compound	symmetry	case	theory	remark	result
crystalline Mo3HfN4 on top of ZrO2	-	-	ML-DFT-r2SCAN	a learned potential made the glass	unrelaxed work of separation 2.5 J/m²
HgIn4Te2Se	Cm	Hg migration by the vacancy mechanism, charge: 1, path: the easiest	ML-HSE06 on a learned potential's paths	-	migration barrier 0.9 eV
(0 0 1)-oriented CsZn3SnGeP5 surface	P1, triclinic	from the bulk band edges	ML-DFT-HSE06	-	ionization potential 2.3 eV
Sr3Ta4NbO15	P212121	-	ML-DFT-r2SCAN	-	estimated band gap 0.1 eV
Ca3HgO4	R-3	Ca vacancy, in the growth that favours it most	ML-r2SCAN with HSE06 band edges	further charges may be stable	formation energy with Fermi level in mid gap 1.8 eV
junction between β-Al1.25In0.25Ga0.5O3 and β-(In0.125Ga0.875)2O3 (substrate: β-Al0.75Ga1.25O3(010))	-	-	an ML model of a dielectric-dependent hybrid with spin–orbit coupling	this method failed a lab check	hole barrier from the first layer into the second -0.1 eV
BaAu6Al	P4/mmm	-	ML-DFT-r2SCAN	-	estimated band gap 0.0 eV
Hg2Ta2O7	Fd-3m, cubic	neutral O vacancy (V_O), O-rich limit	ML-DFT-r2SCAN	-	defect formation energy 1.7 eV